Machine-learning estimates, not calculations

formula; space group; case; method; remark; result
α-quartz SiO2; -; Ag_Si-Al_Si complex; estimated HSE06; shallow levels aren't counted; -1/-2 charge-state transition energy above the VBM 2.73 eV
baddeleyite-type HfO2; -; N at an interstitial site next to an extra N atom between lattice sites; ML-HSE06; shallow levels aren't counted; transition level above valence band (0/-2) 3.18 eV
sapphire (Al2O3); -; nearest-neighbor pair of Ti at an Al site and Sn in place of one Al atom; ML-estimated HSE06; shallow levels aren't counted; location of ε(-1/-2) above the valence band edge 6.77 eV
Si; Fd-3m; Se_Si–V_Si complex [-1], diamond-cubic; surrogate r2SCAN; -; long-range migration barrier 1.72 eV
wurtzite GaN; P63mc; O substituting for N and the Na_i defect side by side; surrogate HSE06; -; binding energy when E_F lies at the valence band's top -0.53 eV
4H-SiC; -; complex of a Ba_C substitution and a Ti_Si substitution; ML-HSE06; -; binding energy of the complex formed via Ba_C(+1) + Ti_Si(0) → Ba_C–Ti_Si(+1) 1.32 eV
GaAs; F-43m; W migration by the interstitial mechanism, zinc-blende, charge +1; surrogate r2SCAN; -; diffusion barrier 1 eV
monoclinic Ga2O3; -; indium in place of one gallium atom next to molybdenum replacing a gallium atom; ML-estimated HSE06; -; binding energy with pair and constituents neutral 0 eV
CaF2; Fm-3m; interstitial indium diffusion, fluorite-type, charge +3; ML-r2SCAN; -; activation energy for migration 2.29 eV
SiGe, ordered as zinc blende (the real alloy is random); -; P_Ge substitutional defect with the Zn_Ge substitutional defect as its nearest neighbour; surrogate HSE06; -; binding energy associated with P_Ge(+1) + Zn_Ge(-2) → P_Ge–Zn_Ge(-1) 0.65 eV
β-Si3N4; -; interstitial Be atom next to Ga substituting for N; ML-predicted HSE06; -; binding energy (positive if they attract) (Ga_N(0) + Be_i(+2) → Ga_N–Be_i(+2)) 1.01 eV
zinc-blende InP; -; nearest-neighbor pair of substitutional indium on the phosphorus sublattice and a carbon atom occupying a phosphorus site; ML-predicted HSE06; -; association energy for C_P(-1) + In_P(+1) → C_P–In_P(0) 0.72 eV
periclase (MgO); -; Al_Mg-C_Mg pair; surrogate HSE06; -; pair binding energy for a Fermi level at the valence band's top -0.15 eV
hafnon, HfSiO4; -; Cl on O's site next to Y on Si's site; ML-predicted HSE06; shallow levels aren't counted; +3/+2 level relative to the VBM 0.13 eV
zinc-blende AlAs; -; Li on Al's site next to interstitial N; estimated HSE06; -; fixed-charge binding energy for Li_Al(-2) + N_i(-1) → Li_Al–N_i(-3) -0.69 eV
rutile GeO2; P42/mnm; Ag_Ge-Mn_i complex; ML-predicted HSE06; -; binding energy (positive if they attract) (Fermi level at mid-gap) 3.39 eV